Machine-learning estimates, not calculations

Task: estimate the ML-predicted r²SCAN+rVV10 result for I4/mcm W5Si3(110) on C2/m NbSb2(10-1).
Answer: W$_{sep}$ 2.28 J/m2

Q: What does ML-predicted r²SCAN+rVV10 give for RuAl(110) on Ni2Si(100) (Co2Si structure) (remark: this method has passed no lab check, and failed one on pairs that react)?
A: The W$_{sep}$ is 3.77 J/m2.

Task: estimate the ML-predicted r²SCAN+rVV10 result for a film of CdSnAs$_2$ (110) on IrAs$_3$ (110).
Answer: W$_{sep}$ 1.61 J/m2

Q: What does ML-predicted r²SCAN+rVV10 give for a film of GdGaO$_3$ (001) on Sr$_2$B$_2$O$_5$ (001)?
A: The W$_{sep}$ is 1.77 J/m2.

Q: What does ML-predicted r²SCAN+rVV10 give for a film of RbAgO (101) on Ba$_3$SiO$_5$ (110)?
A: The W$_{sep}$ is 1.27 J/m2.

Q: What does ML-predicted r²SCAN+rVV10 give for a film of NdCd (100) on SiC (100) (F-43m) (remark: this method failed a lab check: work of separation)?
A: The W$_{sep}$ is 4.16 J/m2.

Q: What does ML-predicted r²SCAN+rVV10 give for a film of ZrAl$_3$ (001) on Te$_2$SO$_7$ (010) (remark: this method failed a lab check: work of separation)?
A: The W$_{sep}$ is 0.65 J/m2.

Task: estimate the ML-predicted r²SCAN+rVV10 result for the Pt (111)/B-ended aluminium diboride-type MgB$_2$ (10−14) interface (remark: this method has passed no lab check, and failed one on pairs that react).
Answer: W$_{sep}$ 3.88 J/m2

Q: What does ML-predicted r²SCAN+rVV10 give for a film of Ta$_2$Si (112) on TaB (001)?
A: The W$_{sep}$ is 5.04 J/m2.

Q: What does ML-predicted r²SCAN+rVV10 give for Fddd TiSi2(010) on Fm-3m Ag(100)?
A: The W$_{sep}$ is 2.02 J/m2.

Task: estimate the ML-predicted r²SCAN+rVV10 result for a film of Mo$_2$GaC (10-10) on Ta$_2$Si (211).
Answer: W$_{sep}$ 2.98 J/m2

Task: estimate the ML-predicted r²SCAN+rVV10 result for a film of TaN (11-20) (P-6m2) on CoSi$_2$ (110).
Answer: W$_{sep}$ 3.25 J/m2

Q: What does ML-predicted r²SCAN+rVV10 give for a film of AgInS$_2$ (101) on HgCdTe$_2$ (100) [zincblende (110)]?
A: The W$_{sep}$ is 0.58 J/m2.

Q: What does ML-predicted r²SCAN+rVV10 give for a film of ScAl$_3$ (100) on TiGe$_2$ (111)?
A: The W$_{sep}$ is 2.06 J/m2.

Q: What does ML-predicted r²SCAN+rVV10 give for a film of Pd (111) on Ca (110)?
A: The W$_{sep}$ is 3.27 J/m2.

Task: estimate the ML-predicted r²SCAN+rVV10 result for a film of HoTl (100) on TiAl$_3$ (101).
Answer: W$_{sep}$ 2.91 J/m2

Q: What does ML-predicted r²SCAN+rVV10 give for a film of BiOF (001) on LaCuO$_2$ (01-12)?
A: The W$_{sep}$ is 0.78 J/m2.

Task: estimate the ML-predicted r²SCAN+rVV10 result for a film of YRh$_2$ (111) on NbPd$_3$ (001).
Answer: W$_{sep}$ 3.87 J/m2

Task: estimate the ML-predicted r²SCAN+rVV10 result for a film of Hf$_3$Si$_2$ (110) on PtCoO$_2$ (01-12).
Answer: W$_{sep}$ 4.12 J/m2

Q: What does ML-predicted r²SCAN+rVV10 give for a film of VB (111) on CuAl (11-2)?
A: The W$_{sep}$ is 3.34 J/m2.

Task: estimate the ML-predicted r²SCAN+rVV10 result for a film of TiAl (001) on CaTi$_2$O$_4$ (010).
Answer: W$_{sep}$ 3.63 J/m2

Task: estimate the ML-predicted r²SCAN+rVV10 result for a film of Pt$_3$Si (110) on InSb (100) (remark: this method failed a lab check: work of separation).
Answer: W$_{sep}$ 1.81 J/m2

Task: estimate the ML-predicted r²SCAN+rVV10 result for a film of HfSi$_2$ (001) on Ag (100).
Answer: W$_{sep}$ 2.01 J/m2

Task: estimate the ML-predicted r²SCAN+rVV10 result for a film of IrF$_3$ (10-11) on RbBr (100).
Answer: W$_{sep}$ 0.6 J/m2